Estimates from a network trained on simulations for known or invented materials.

Sb(BO3)(TeO3) in P3, #143 / ML-r2SCAN / optical dielectric constant calculated with r2SCAN 3.89
Al0.8125In0.1875P/MgS interface, pseudomorphic on GaP(001) / ML-HSE06+SOC (remark: this method failed a lab check) / valence band step from MgS to In0.1875Al0.8125P 1.78 eV
amorphous Cu87Al13 oxynitride with 60% N / ML-r2SCAN with HSE06's shift (remark: a learned potential made the glass; this method failed a lab check) / estimated Tauc band gap 2.39 eV
Hf3Zr6Si2C in P4bm, (100) surface / ML-r2SCAN / γ_surf 1.84 J/m^2